Learned estimates of DFT results (not simulated directly):

GePt3Sr [Cmcm] by ML-r²SCAN => Pugh's ratio B/G 3.02
Th2NiP2 [P63/mmc] by ML-r²SCAN => Fermi velocity vF (rms) 3.55 ×10⁵ m/s
CsCoMnCl6 [C2] by ML-r2SCAN+U => Curie–Weiss θ -2 K
NaSm3CdSnS9 [Pmm2] by ML-r²SCAN => longitudinal g_max 64 mV m/N
AsGa3In12P2 [Amm2] by ML-r²SCAN => visible light transmittance of a 10 nm film 13.6 %
C14H20NiS2O14 [P-1] by ML-r2SCAN+U+rVV10 => effective hole mass for density of states calculations 7.1 m0
Ce2HfN6Sr3 [C2/m] by ML-r²SCAN => energy of the next same-spin conduction band above the lowest conduction band 0.01 eV
F5Na2OSn [P2_1/m] by ML-r2SCAN+U+rVV10 => ρ 3.74 g/cm3